Task: estimate the ML-DFT-r2SCAN result for NaF in P63mc, No. 186.
Answer: static dielectric constant 4.3

Task: estimate the ML-PBE0 result for TaSbO4 in Pbcn, No. 60.
Answer: static dielectric constant 49

Task: estimate the ML-DFT-r2SCAN result for Al2BeSiO6 in P21/c, No. 14.
Answer: static dielectric constant 10

Task: estimate the ML-DFT-r2SCAN result for La3O3Te in R-3, No. 148.
Answer: static dielectric constant 20

Q: What does ML-r2SCANh give for Ta2Ga4O11 in P-1, No. 2?
A: The static dielectric constant is 17.

Q: What does ML-r2SCAN+U, with HSE06's ε∞ give for W7PoO24 in P-1?
A: The static dielectric constant is 70.

Q: What does ML-r2SCAN+U+rVV10 and HSE06 give for VMg2Cl6 in C2/m, No. 12?
A: The static dielectric constant is 4.9.

Task: estimate the ML-DFT-HSE06 result for CH3LiO3 in Pna21, No. 33.
Answer: static dielectric constant 4.0

Q: What does ML-DFT-r2SCAN give for ScLi2BSe4 in I-42m, No. 121?
A: The static dielectric constant is 11.

Q: What does ML-r2SCAN and r2SCAN+rVV10 give for BiYBa3S6 in R-3c, No. 167?
A: The static dielectric constant is 18.

Q: What does ML-r2SCAN+rVV10, with HSE06's ε∞ give for In2Ta4Ba2SbTe13 in P2/c, No. 13?
A: The static dielectric constant is 21.

Task: estimate the ML-DFT-r2SCAN result for FeGaNd2O6 in P1, No. 1.
Answer: static dielectric constant 24

Task: estimate the ML-r2SCAN+U, with HSE06's ε∞ result for Ni2GeS4 in Fd-3m.
Answer: static dielectric constant 12

Q: What does ML-r2SCANh give for CuMnCrO4 in Imma?
A: The static dielectric constant is 14.

Task: estimate the ML-r2SCAN and r2SCAN+rVV10 result for SnHgCs2Te4 in I-42m, No. 121.
Answer: static dielectric constant 10

Q: What does ML-r2SCAN and HSE06 give for BeCeSr2BaB4O12 in P-1, No. 2?
A: The static dielectric constant is 11.

Task: estimate the ML-DFT-r2SCAN result for InFe3O6 in Ia-3.
Answer: static dielectric constant 19

Task: estimate the ML-r2SCANh result for Pd4Ca2Sr2O11 in P1, No. 1.
Answer: static dielectric constant 19

Task: estimate the ML-DFT-HSE06 result for Ga4YLa3O12 in Pbcm, No. 57.
Answer: static dielectric constant 26

Task: estimate the ML-DFT-r2SCAN result for HfInAgS3 in Cm, No. 8.
Answer: static dielectric constant 38

Task: estimate the ML-PBEsol+U result for CeZr7Se16O48 in C2/c.
Answer: static dielectric constant 15

Task: estimate the ML-r2SCAN and r2SCAN+rVV10 result for AlAgGeTe4 in I-4, No. 82.
Answer: static dielectric constant 12

Task: estimate the ML-DFT-r2SCAN result for TeSe4SO8F12 in Imm2, No. 44.
Answer: static dielectric constant 5.6

Task: estimate the ML-r2SCAN+U and HSE06 result for Rh2CuKO4 in P-3m1, No. 164.
Answer: static dielectric constant 9